Approximate values: calculated results with some random noise added.

Next is a silicon–silicon defect pair (Si_{Hf}–Si_{Hf}) in hafnon (HfSiO₄) (remark: some electrons of Si_Hf–Si_Hf(-4) may be the host's own; Si_Hf–Si_Hf(-4) may not be converged), where approximate r2SCAN puts the (-4/-2) charge transition level above the VBM at about 5.86 eV.
For reference, the approximate PBE0 (0/+2) charge transition level above the VBM for a silicon–vacancy defect pair (Si_{Hf}–V_{O}) in monoclinic HfO₂ (P2₁/c, monoclinic) is about 4.20 eV.
The entry for a vacancy–lithium defect pair (V_{Si}–Liᵢ) in α-quartz SiO₂ (remark: the host may rearrange around v_Si–Li_i(0); the host may rearrange around v_Si–Li_i(-1)) records the approximate r2SCAN (-1/0) charge transition level above the VBM as 2.15 eV.
In the approximate HSE06 description of a boron–silicon defect pair (B_{C}–Si_{C}) in cubic diamond (C), the (0/+1) charge transition level above the VBM is about 0.7 eV.
What does approximate PBE0 give for the (-3/-2) charge transition level above the VBM of C on Al's site next to a vacancy of Al in α-Al2O3 (R-3c) (remark: C_Al–v_Al(-3) may not be converged)? 6.56 eV.
This section concerns an arsenic–hydrogen defect pair (As_{C}–Hᵢ) in C (Fd3̄m, cubic) (remark: As_C–H_i(+2) is lower with its parts further apart), whose (+1/+2) charge transition level above the VBM in approximate HSE06 is about 0.57 eV.
Approximate PBE0 | a fluorine–hydrogen defect pair (F_{O}–Hᵢ) in θ-Al₂O₃ (C2/m, monoclinic) | (-2/0) charge transition level above the VBM | about 6.59 eV
The table lists the approximate HSE06 (0/+2) charge transition level above the VBM for As on Si's site next to interstitial F in diamond cubic Si (Fd-3m) as -0.08 eV.
We consider Al on Si's site next to Ti on Si's site in beta-Si3N4 (P63/m), for which the approximate r2SCAN (-2/-1) charge transition level above the VBM is about 4.07 eV.
For a vacancy–vacancy defect pair (V_{Zn}–V_{Zn}) in InGaZnO₄ (P2/m, monoclinic, alloy with ordered site occupancy) (remark: v_Zn–v_Zn can rearrange into a lower defect), we find the approximate HSE06 (-3/-1) charge transition level above the VBM to be about 2.0 eV.
Question: For Ga on Al's site in α-Al2O3 (R-3c) (remark: some electrons of Ga_Al(-2) may be the host's own), what is the (-2/0) charge transition level above the VBM in approximate PBE0? Answer: 8.04 eV.
For a gallium–nitrogen defect pair (Ga_{Al}–Nᵢ) in AlN, the approximate PBE0 (0/+1) charge transition level above the VBM is about 2.90 eV.
The approximate r2SCAN (+1/+2) charge transition level above the VBM for Hf on Al's site next to Hf on Al's site in alpha-Al2O3 (R-3c) is about 4.60 eV.
Our approximate r2SCAN estimate of the (+1/+2) charge transition level above the VBM for Sb on Si's site next to interstitial N in diamond cubic Si (Fd-3m) is -0.1 eV.
